ML-r2SCAN with HSE06's shift predicts that amorphous Hf52Ta33Ba15 oxide (remark: a learned potential made the glass; this method failed a lab check) has a predicted optical gap E_opt from Tauc extrapolation of 5.06 eV.